Surrogate-model predictions for possibly hypothetical materials:

## CaB2N6 (P42/m)
ML-r²SCAN results
first-order pressure coefficient of the electronic gap: -7 meV/GPa

## TaCr₂SnHg₅O₁₂ (P3̄1c)
ML-r2SCAN+U results
first-order pressure coefficient of the electronic gap: -10 meV/GPa

## RuP₄ (P2₁/c)
ML-r²SCAN results
first-order pressure coefficient of the electronic gap: -2 meV/GPa

## CsKZn₂As₂ (P3̄m1)
ML-r2SCAN+rVV10 results
first-order pressure coefficient of the electronic gap: 103 meV/GPa

## Ag2Bi4Te7 (R-3m)
ML-r2SCAN+rVV10 results
first-order pressure coefficient of the electronic gap: -66 meV/GPa

## CHBr3 (Pnma)
ML-r2SCAN+rVV10 results
first-order pressure coefficient of the electronic gap: -98 meV/GPa

## Li₂BiSe₃ (P1̄)
ML-r²SCAN results
first-order pressure coefficient of the electronic gap: -54 meV/GPa

## CaAg₂GeS₄ (C2/c)
ML-r2SCAN+rVV10 results
first-order pressure coefficient of the electronic gap: -29 meV/GPa

## InMo₁₇H₄C₃O₂₉ (C2/c)
ML-r2SCAN+U+rVV10 results
first-order pressure coefficient of the electronic gap: -7 meV/GPa

## Sr₃YF₉ (Pnma)
ML-r²SCAN results
first-order pressure coefficient of the electronic gap: 62 meV/GPa

## Mo₄PtW₂Se₄S₁₀ (P3m1)
ML-r2SCAN+rVV10 results
first-order pressure coefficient of the electronic gap: -18 meV/GPa

## MgCd₅Te₃Se₃ (P4₂/mnm)
ML-r2SCAN+rVV10 results
first-order pressure coefficient of the electronic gap: 48 meV/GPa

## CaMnSe₂ (R3̄m)
ML-r2SCAN+rVV10 results
first-order pressure coefficient of the electronic gap: -52 meV/GPa

## La₃AuSiS₇ (P6₃)
ML-r²SCAN results
first-order pressure coefficient of the electronic gap: -21 meV/GPa

## Ge₂WO₅ (Cc)
ML-r²SCAN results
first-order pressure coefficient of the electronic gap: -45 meV/GPa

## Rb₂HgO₂ (I4/mmm)
ML-r²SCAN results
first-order pressure coefficient of the electronic gap: -20 meV/GPa

## Cu₅Pd₅Br₈F₁₂ (Pnc2)
ML-r2SCAN+U results
first-order pressure coefficient of the electronic gap: -14 meV/GPa

## Ca₄Zn₈Sb₃AsO₂₄ (I2₁2₁2₁)
ML-r²SCAN results
first-order pressure coefficient of the electronic gap: 28 meV/GPa

## Mg2O(CN2) (R-3m)
ML-r2SCAN+rVV10 results
first-order pressure coefficient of the electronic gap: 11 meV/GPa

## PrZr₁₂Sc₃N₂₀ (P6₃/mmc)
ML-r²SCAN results
remark: 4f levels left out
first-order pressure coefficient of the electronic gap: -10 meV/GPa

## rhombohedral ErOF
ML-r²SCAN results
remark: 4f levels left out
first-order pressure coefficient of the electronic gap: 12 meV/GPa

## AgGaTe₂ (I4̄2d)
ML-r2SCAN+rVV10 results
first-order pressure coefficient of the electronic gap: 76 meV/GPa

## NiGe₂F₆ (P2₁/c)
ML-r2SCAN+U results
first-order pressure coefficient of the electronic gap: -45 meV/GPa

## Sr₃Sc₄O₉ (R3)
ML-r²SCAN results
first-order pressure coefficient of the electronic gap: 22 meV/GPa

## Cs₂P₂OF₁₀ (P2/c)
ML-r²SCAN results
first-order pressure coefficient of the electronic gap: 166 meV/GPa

## Ba2SnF6 (P21/c)
ML-r2SCAN+U results
first-order pressure coefficient of the electronic gap: -59 meV/GPa

## BiIrO3 (R-3)
ML-r²SCAN results
first-order pressure coefficient of the electronic gap: 4 meV/GPa

## Cu₂MnSiTe₄ (I4̄2m)
ML-r²SCAN results
first-order pressure coefficient of the electronic gap: 1 meV/GPa

## KZr₂TiF₁₁ (C2/m)
ML-r2SCAN+U results
first-order pressure coefficient of the electronic gap: -39 meV/GPa

## MgNiO₃ (Cmcm)
ML-r2SCAN+U results
first-order pressure coefficient of the electronic gap: 4 meV/GPa

## YIn₂BiSe₂S₄ (P2₁)
ML-r2SCAN+rVV10 results
first-order pressure coefficient of the electronic gap: -20 meV/GPa